Approximate values: calculated results with some random noise added.

In the case of N_P-S_P in zinc-blende indium(III) phosphide, the binding energy (positive means attraction) for N_P^{0} + S_P^{+1} -> (N_P–S_P)^{+1} from approximate r2SCAN is 0.1 eV.
The approximate r2SCAN result for the binding energy (positive means attraction) for C_Si^{+1} + Sn_Si^{0} -> (C_Si–Sn_Si)^{+1} of C_Si-Sn_Si in low quartz (silicon dioxide) is about 0.6 eV.
We consider V_O-H_i in sinoite (disilicon dinitride oxide) (remark: the atom fills the vacancy), for which the approximate PBE0 binding energy (positive means attraction) for V_O^{0} + H_i^{+1} -> (V_O–H_i)^{+1} is 1.1 eV.
With exchange and correlation described by approximate HSE06, the binding energy (positive means attraction) for EF at the CBM for B_C-B_C in 3C-carborundum is about -0.89 eV.
As for V_As-V_In in CuAu-type In0.5Ga0.5As (ordered mixed crystal) (remark: v_In can rearrange into a lower defect), the binding energy (positive means attraction) for V_As^{+1} + V_In^{0} -> (V_As–V_In)^{+1} with approximate HSE06 comes out at 2.0 eV.
Using approximate HSE06, we find that the binding energy (positive means attraction) for W_Hf^{0} + Y_Hf^{-1} -> (W_Hf–Y_Hf)^{-1} for W_Hf-Y_Hf in ordered Hf0.5Zr0.5O2 (Pc, monoclinic, ordered mixed crystal) is 0.3 eV.
With exchange and correlation described by approximate HSE06, the binding energy (positive means attraction) for EF at midgap for Ga_In-V_O in cubic indium sesquioxide is about 0.31 eV.
If approximate HSE06 is used for Ca_La-Mg_Al in rhombohedral lanthanum aluminum oxide (R-3c, rhombohedral), the resulting binding energy (positive means attraction) for EF at midgap is about -0.55 eV.
Within the approximate r2SCAN approximation, the binding energy (positive means attraction) for In_Ge^{-1} + Sn_Ge^{0} -> (In_Ge–Sn_Ge)^{-1} for In_Ge-Sn_Ge in diamond-cubic germanium takes the value about -0.2 eV.
The binding energy (positive means attraction) for Ga_Ge^{-1} + S_Ge^{+2} -> (Ga_Ge–S_Ge)^{+1} for Ga_Ge-S_Ge in diamond-cubic germanium, according to approximate HSE06, is 1.1 eV.
Method: approximate HSE06; property: binding energy (positive means attraction) for EF at the CBM; structure: F_O-F_i in bixbyite indium sesquioxide (remark: F_i can rearrange into a lower defect); value: about 0.9 eV.
Approximate r2SCAN predicts the binding energy (positive means attraction) for Al_In^{0} + Zn_In^{+1} -> (Al_In–Zn_In)^{+1} for Al_In-Zn_In in bixbyite indium sesquioxide (remark: the host may rearrange around Al_In–Zn_In(+1); the host may rearrange around Zn_In(+1)) to be 0.04 eV.
[approximate PBE0] The binding energy (positive means attraction) for F_O^{+1} + V_Y^{+1} -> (F_O–V_Y)^{+2} for F_O-V_Y in cubic yttrium(III) oxide (remark: the host may rearrange around F_O–v_Y(+2); the host may rearrange around v_Y(+1)) is about 0.67 eV.
